Machine-learning estimates, not calculations

[estimated r²SCAN+rVV10] tetragonal Ti5Te4(110)/cubic PdCu3(100) stack: separation work = 1.75 J m-2
[estimated r²SCAN+rVV10] tetragonal Zr5Te4(100)/4H-CdBr2(0001) [4H polytype] stack (remark: this method failed a lab check: work of separation): separation work = 0.24 J m-2
[estimated r²SCAN+rVV10] rock-salt KI(100)/tetragonal ZrO2(001) stack: separation work = 0.36 J m-2
[estimated r²SCAN+rVV10] hexagonal YGa2(0001)/hexagonal Y5Ge3(0001) stack: separation work = 2.21 J m-2
[estimated r²SCAN+rVV10] tetragonal PdHg(111)/TiSi2(001) (Cmcm) stack: separation work = 2.6 J m-2
[estimated r²SCAN+rVV10] perovskite YScO3(001)/cubic ZnAl2O4(110) stack: separation work = 2.82 J m-2
[estimated r²SCAN+rVV10] V(110) on AlPO4(10−12) (remark: this method failed a lab check: a work of adhesion's change between two substrates): ideal work of separation (W_sep) = 1.95 J m-2
[estimated r²SCAN+rVV10] tetragonal Zr3Te(100)/cubic Fe4N(100) stack: separation work = 3.32 J m-2
[estimated r²SCAN+rVV10] I4/mcm Ta2B(101) on Cmcm CaSO4(001) (remark: this method failed a lab check: work of separation): separation work = 0.79 J m-2
[estimated r²SCAN+rVV10] B2 VTc(100)/rock-salt MgO(100) stack (remark: this method failed a lab check: work of separation): separation work = 2.83 J m-2
[estimated r²SCAN+rVV10] Cu3Au(111) on VC(110) (remark: this method has passed no lab check, and failed one on pairs that react): ideal work of separation (W_sep) = 3.39 J m-2
[estimated r²SCAN+rVV10] hexagonal Co(10-11)/hexagonal Na3As(0001) stack (remark: this method failed a lab check: work of separation): separation work = 1.3 J m-2